These calculated values have been blurred a little, so none is exact.

The approximate HSE06 hybrid DFT prediction for the complex binding energy for neutral pair from neutral constituents (positive means attraction) of a Hf-on-La substitution next to an O-site vacancy in hexagonal lanthanum(III) oxide (remark: a level of Hf_La(0) may be missing) is about -0.60 eV.
Evaluating the complex binding energy for neutral pair from neutral constituents (positive means attraction) for Mg on a lattice site next to a native C interstitial in cubic diamond (carbon) (remark: Mg_C–C_i(0) has rearranged away from the named sites) with approximate HSE06 hybrid DFT gives about 4.7 eV.
Turning to a C-on-Ga substitution next to a Si-on-Ga substitution in gallium mononitride, the approximate HSE06 hybrid DFT complex binding energy for neutral pair from neutral constituents (positive means attraction) amounts to 0.69 eV.
The approximate HSE06 hybrid DFT data give the complex binding energy for neutral pair from neutral constituents (positive means attraction) for a La-on-Hf substitution next to a Zr-on-Hf substitution in ferroelectric orthorhombic hafnium dioxide as -0.1 eV.
Entry for Si on Ga's site next to Zn on Ga's site in β-Ga2O3 (C2/m): approximate HSE06 hybrid DFT complex binding energy for neutral pair from neutral constituents (positive means attraction) = 4.00 eV.
Density functional theory with approximate HSE06 hybrid DFT puts the complex binding energy for neutral pair from neutral constituents (positive means attraction) for an oxygen divacancy in tetragonal strontium titanium oxide (I4/mcm) (remark: sensitive to the host's soft mode; the perfect host can distort, which the reference lacks; v_O–v_O(+4) may not be converged) at -0.29 eV.
Approximate HSE06 hybrid DFT predicts the complex binding energy for neutral pair from neutral constituents (positive means attraction) for Ga on Si's site next to Ga on Si's site in diamond cubic Si (Fd-3m) to be 1.2 eV.
The complex binding energy for neutral pair from neutral constituents (positive means attraction) obtained with approximate HSE06 hybrid DFT for a Ba-on-Hf substitution next to a N-on-O substitution in monoclinic hafnium dioxide (remark: Ba_Hf–N_O(0) has rearranged away from the named sites; the host may rearrange around Ba_Hf–N_O(0); the host may rearrange around Ba_Hf(0)) is 1.9 eV.
The table lists the approximate HSE06 hybrid DFT complex binding energy for neutral pair from neutral constituents (positive means attraction) for Al on a lattice site next to N on a lattice site in germanium as about 1.48 eV.
Based on approximate HSE06 hybrid DFT, the complex binding energy for neutral pair from neutral constituents (positive means attraction) for a germanium divacancy in zinc-blende SiGe (F-43m, chemically ordered alloy) (remark: v_Ge–v_Ge(0) can rearrange into a lower defect; v_Ge(0) can rearrange into a lower defect) is estimated at 1.56 eV.
Approximate HSE06 hybrid DFT predicts the complex binding energy for neutral pair from neutral constituents (positive means attraction) for a Sn-on-Zn substitution next to a Sn-on-Zn substitution in zinc monoxide to be about -0.09 eV.
The approximate HSE06 hybrid DFT complex binding energy for neutral pair from neutral constituents (positive means attraction) for a N-on-S substitution next to a W-site vacancy in tungstenite (tungsten(IV) sulfide) (P63/mmc) is 0.0 eV.
The approximate HSE06 hybrid DFT complex binding energy for neutral pair from neutral constituents (positive means attraction) for an Al-on-Mg substitution next to an O-site vacancy in magnesium monoxide is 0.27 eV.
Density functional theory with approximate HSE06 hybrid DFT puts the complex binding energy for neutral pair from neutral constituents (positive means attraction) for a C-on-N substitution next to the F interstitial in gallium mononitride (remark: C_N–F_i can rearrange into a lower defect; F_i can rearrange into a lower defect) at about 1.8 eV.
The predicted complex binding energy for neutral pair from neutral constituents (positive means attraction) for an Al-on-Hf substitution next to a Si-on-Hf substitution in o-hafnium dioxide (Pca21), using approximate HSE06 hybrid DFT, is 0.9 eV.
Going by approximate HSE06 hybrid DFT, the complex binding energy for neutral pair from neutral constituents (positive means attraction) for a Sr-on-Zr substitution next to an O-site vacancy in monoclinic zirconium oxide (P21/c) (remark: the host may rearrange around Sr_Zr(0)) should be 7.04 eV.
The complex binding energy for neutral pair from neutral constituents (positive means attraction) for N on the O site next to N on the O site in sinoite (disilicon dinitride oxide), according to approximate HSE06 hybrid DFT, is 0.33 eV.
